Machine-learning estimates, not calculations

{"compound": "4H-silicon carbide", "system": "diffusion of the Sr(C)-Va(C) complex, 2+ charge state", "method": "estimated hybrid DFT (HSE06)", "migration barrier [eV]": 5.02}